- β-AlIn0.25Ga0.75O3/β-AlIn0.5Ga0.5O3 interface on a (010) β-Ga2O3 substrate: an ML model of a dielectric-dependent hybrid + SOC (remark: this method failed a lab check) barrier height for holes going from β-AlIn0.25Ga0.75O3 to β-AlIn0.5Ga0.5O3 -0.03 eV
- AlOF [P21/c, no. 14]: ML-DFT-r2SCAN mean linear CTE at 300 K 8.1 10⁻⁶/K